# Values estimated by a neural network for possibly hypothetical materials

[ML-r2SCAN meta-GGA] InTa3(VO4)6 (space group Pc): predicted energy gap = 2.83 eV
[ML-HSE06 + SOC] Si0.03125Ge0.96875/Al0.875Ga0.125As on GaAs(001) (remark: this method failed a lab check): valence band offset ΔEv (positive if lower in the second layer) = 1.14 eV
[ML-r2SCAN meta-GGA] Ba2PbTaO6 (space group Fm-3m), neutral point defect V_O, O-rich limit: formation enthalpy = 2.44 eV
[ML-r2SCAN+rVV10 with HSE06 band edges] tetragonal MgH2(110) with a CrB-type TaB(010) overlayer, fit 4 (remark: this method failed a lab check): n-SBH = 1.35 eV
[ML-r2SCAN, quasi-harmonic to first order] BaCo6Li4 (space group P6/mmm): direction-averaged linear expansion coefficient αL(300 K) computed with the r2SCAN functional = 20.8 10⁻⁶/K
[ML-r2SCAN+rVV10] Cs2SI6 (space group Fm-3m), (111) surface: IP = 5.77 eV
[ML-r2SCAN+U] pseudobrookite-type FeTi2O5(023) surface, from the bulk band edges: IP = 5.24 eV
[ML-r2SCAN+rVV10 with HSE06 band edges] X1 oxyorthosilicate-structured La2SiO5(100)–Ag(001) interface: n-SBH = 2.88 eV
[ML-HSE06 + SOC] In0.8125Ga0.1875As0.4375P0.5625/Hg0.375Mg0.625S0.5625Se0.4375 on InP(110) (remark: this method failed a lab check): conduction band offset ΔEc (positive if lower in the first layer) = 0.03 eV
[ML-r2SCAN+rVV10] rock salt-structured BaO(001)–Cr(110) interface (remark: this method failed a lab check): work of separation (WoS) = 1.10 J/m²
[ML-HSE06 hybrid DFT] Ba3CrN4 (space group Pmn21), C on N's site (remark: further charges may be stable): (0/-) CTL above the VBM = 1.17 eV
[ML-HSE06 hybrid DFT] La2Cu2O5 (space group Pbam): predicted energy gap = 2.92 eV
[ML-r2SCAN+rVV10] ZnCd2Te3 (space group Cc): isotope-pure κph at T = 300 K, averaged over directions (BTE, r2SCAN) = 4.2 W/(m·K)
[ML-r2SCAN with HSE06 band edges] Ca6HfO8 (space group Fm-3m), point defect N_O (remark: further charges may be stable): (+/0) CTL above the VBM = 1.44 eV
[ML-r2SCAN+rVV10 with HSE06 band edges] SrO-terminated cubic perovskite-structured SrTiO3(001)–W(110) interface: n-SBH = 0.05 eV
[ML-r2SCAN meta-GGA] a-ZrO2 covered by SbV (remark: a learned potential made the glass): unrelaxed interfacial separation energy per unit area = 0.58 J/m²